- Au(001) on a TiO2-terminated cubic perovskite-structured BaTiO3(001) substrate: ML-r²SCAN+rVV10 with HSE06 band edges n-type Schottky barrier height 0.38 eV
- Nb(110) on a monazite-structured LaPO4(001) substrate: ML-r²SCAN+rVV10 with HSE06 band edges n-type Schottky barrier height 2.55 eV
- ThPaN3 [Pnma]: ML-HSE06 estimated VBM–CBM gap 2.49 eV
- trigonal As6N8O6Ra3 [P-3], N-site vacancy: ML-r²SCAN with HSE06 band edges (remark: further charges may be stable) donor level (+/0) above E_v 2.08 eV
- Ga3Ru deposited on Al2O3: ML-r²SCAN (remark: a learned potential made the glass) ideal work of separation with unrelaxed surfaces 0.75 J/m²
- triclinic Cr4O15Tc5 [P-1]: ML-r²SCAN modulus of elasticity in shear 104 GPa
- Ge/Si0.71875Ge0.28125 on Si0.6875Ge0.3125(001): ML-HSE06 + SOC (remark: this method failed a lab check) VBM of Ge relative to Si0.71875Ge0.28125 0.75 eV
- amorphous Y0.66Si0.34O1.036N0.423: ML-r²SCAN+rVV10 (remark: a learned potential made the glass) tensile modulus 113 GPa
- SrSi contact to AlN(10-10): ML-r²SCAN interfacial energy γ 1.66 J/m²
- monoclinic Mn4S7Sr [P21/c]: ML-r²SCAN ΔH_f -1.14 eV atom⁻¹
- monoclinic LaMnO6SrV [Pc]: ML-HSE06 electronic part of the relative permittivity (ε_el) 5.44
- monoclinic Hf4La3Rh2 [C2/m]: ML-r²SCAN plasma energy ħω_p 2.52 eV
- monoclinic Ba2O9P2V [C2/c]: ML-r²SCAN+U (remark: without LO-TO splitting) highest-frequency Γ mode without LO–TO splitting 1167 cm^-1
- Ir5CuIn4 [P4/mmm]: ML-r²SCAN estimated VBM–CBM gap 0.00 eV
- tetragonal Mg2Ru3Sc2 [I4/mmm]: ML-r²SCAN modulus of elasticity in shear 45.5 GPa
- La4CuP4O [R-3m], (02-21) surface: ML-r²SCAN+rVV10 γ_surf 0.97 J/m²